ScPt(110) (Pm3̄m)/SnO(001) (P4/nmm) contact / ML-r²SCAN+rVV10 with HSE06 band edges (remark: this method failed a lab check) / Schottky barrier height for electrons -0.2 eV
CoSi₂(111) (Fm3̄m)/BaS(100) (Fm3̄m) contact / ML-r²SCAN+rVV10 with HSE06 band edges (remark: this method failed a lab check) / Schottky barrier height for electrons 1.0 eV
InTe(111) (Fm3̄m)/LaAsTe(001) (Pnma) contact / ML-r²SCAN+rVV10 with HSE06 band edges (remark: this method failed a lab check) / Schottky barrier height for electrons 0.1 eV
Mo₃Si(111) (Pm3̄n)/La₄Ti₃O₁₂(101̄4) (R3̄) contact, fit 2 / ML-r²SCAN+rVV10 with HSE06 band edges (remark: this method failed a lab check) / Schottky barrier height for electrons 0.7 eV
Pm-3n Nb3Pt(100) on I4/mcm Ba3SiO5(112) / ML-r²SCAN+rVV10 with HSE06 band edges (remark: this method failed a lab check) / Schottky barrier height for electrons 2.1 eV
Nb₂Se(001) (C2/m)/BaTiO₃(100) (P4mm) contact / ML-r²SCAN+rVV10 with HSE06 band edges (remark: this method failed a lab check) / Schottky barrier height for electrons 0.1 eV
RuAl(100) (Pm3̄m)/HgTaN₂(0001) (P6₃/mmc) contact, fit 3 / ML-r²SCAN+rVV10 with HSE06 band edges (remark: this method failed a lab check) / Schottky barrier height for electrons 0.5 eV
PtSn(101̄0) (P6₃/mmc)/Li₂O(111) (Fm3̄m) contact / ML-r²SCAN+rVV10 with HSE06 band edges (remark: this method failed a lab check) / Schottky barrier height for electrons 4.2 eV
Fd-3m HfMo2(100) on Pnma PbCl2(101), fit 2 / ML-r²SCAN+rVV10 with HSE06 band edges (remark: this method failed a lab check) / Schottky barrier height for electrons 1.0 eV
ScSb(100) (Fm3̄m)/AlF₃(0001) (R3̄c) contact / ML-r²SCAN+rVV10 with HSE06 band edges (remark: this method failed a lab check) / Schottky barrier height for electrons 2.9 eV
P63/mmc Zr(0001) on F-43m AgI(111)B / ML-r²SCAN+rVV10 with HSE06 band edges (remark: this method failed a lab check) / Schottky barrier height for electrons 0.8 eV
TiH₂(112) (I4/mmm)/ZnSnF₆(011̄2) (R3̄) contact / ML-r²SCAN+rVV10 with HSE06 band edges (remark: this method failed a lab check) / Schottky barrier height for electrons 0.4 eV
TaS₂(0001) (P6₃/mmc)/Si₃Ge(110) (P4̄m2) [diamond structure (100)] contact, fit 2 / ML-r²SCAN+rVV10 with HSE06 band edges (remark: this method failed a lab check) / Schottky barrier height for electrons 0.3 eV
Nb₃B₄(011) (Immm)/PbTiO₃(100) (P4mm) contact / ML-r²SCAN+rVV10 with HSE06 band edges (remark: this method failed a lab check) / Schottky barrier height for electrons 0.4 eV
Ag(110) (Fm3̄m)/LaSeF(101̄0) (P6₃/mmc) contact / ML-r²SCAN+rVV10 with HSE06 band edges (remark: this method failed a lab check) / Schottky barrier height for electrons 0.5 eV
Nb₅Si₃(100) (I4/mcm)/Bi₂Al₄O₉(100) (Pbam) contact / ML-r²SCAN+rVV10 with HSE06 band edges (remark: this method failed a lab check) / Schottky barrier height for electrons 0.8 eV
FeNi₃(110) (Pm3̄m)/FeBO₃(101̄4) (R3̄c) contact / ML-r²SCAN+rVV10 with HSE06 band edges (remark: this method failed a lab check) / Schottky barrier height for electrons 1.1 eV
LaMg₃(110) (Fm3̄m)/SiO₂(001) (I4̄2d) contact / ML-r²SCAN+rVV10 with HSE06 band edges (remark: this method failed a lab check) / Schottky barrier height for electrons 2.2 eV
MoGe₂(100) (Pnma)/ScAuSn(100) (F4̄3m) contact / ML-r²SCAN+rVV10 with HSE06 band edges (remark: this method failed a lab check) / Schottky barrier height for electrons 0.2 eV
YbHg(110) (Pm3̄m)/Cu₂ZnSnSe₄(001) (I4̄) contact / ML-r²SCAN+rVV10 with HSE06 band edges (remark: this method failed a lab check) / Schottky barrier height for electrons 0.0 eV
TiSi₂(010) (Fddd)/TlAlF₄(001) (P4/mmm) contact / ML-r²SCAN+rVV10 with HSE06 band edges (remark: this method failed a lab check) / Schottky barrier height for electrons 2.0 eV
Fm-3m NdTe(100) on R-3m AgScO2(01-12) / ML-r²SCAN+rVV10 with HSE06 band edges (remark: this method failed a lab check; 4f levels left out) / Schottky barrier height for electrons 0.6 eV
I4/mmm NbGa3(101) on Amm2 KNbO3(010) / ML-r²SCAN+rVV10 with HSE06 band edges (remark: this method failed a lab check) / Schottky barrier height for electrons -0.2 eV
HfTe₃(001) (P2₁/m)/BAs(110) (F4̄3m) contact / ML-r²SCAN+rVV10 with HSE06 band edges (remark: this method failed a lab check) / Schottky barrier height for electrons 1.4 eV
Bi₄Se₃(0001) (R3̄m)/ZnInO₂(011̄2) (R3̄m) contact / ML-r²SCAN+rVV10 with HSE06 band edges (remark: this method failed a lab check) / Schottky barrier height for electrons 0.4 eV
NiSi(001) (Pnma)/MgSiN₂(100) (Pna2₁) contact / ML-r²SCAN+rVV10 with HSE06 band edges (remark: this method failed a lab check) / Schottky barrier height for electrons 2.9 eV
Mo₂C(101) (Pbcn)/GaSe(0001) (P6₃/mmc) contact / ML-r²SCAN+rVV10 with HSE06 band edges (remark: this method failed a lab check) / Schottky barrier height for electrons 0.7 eV
TiTc(100) (Pm3̄m)/Cs₂S(100) (Pnma) contact / ML-r²SCAN+rVV10 with HSE06 band edges (remark: this method failed a lab check) / Schottky barrier height for electrons 1.3 eV
Mo₅Si₃(100) (I4/mcm)/NdScO₃(101) (Pnma) contact / ML-r²SCAN+rVV10 with HSE06 band edges (remark: this method failed a lab check; 4f levels left out) / Schottky barrier height for electrons 2.3 eV
ThNi₂(0001) (P6/mmm)/RbLuO₂(101̄4) (R3̄m) contact / ML-r²SCAN+rVV10 with HSE06 band edges (remark: this method failed a lab check) / Schottky barrier height for electrons 2.3 eV
TiSi₂(010) (Fddd)/CaBr₂(010) (Pnnm) contact, fit 2 / ML-r²SCAN+rVV10 with HSE06 band edges (remark: this method failed a lab check) / Schottky barrier height for electrons 2.4 eV
P63/mmc Ti2AlC(0001) on 6H SiC(10-10) / ML-r²SCAN+rVV10 with HSE06 band edges (remark: this method failed a lab check) / Schottky barrier height for electrons 1.4 eV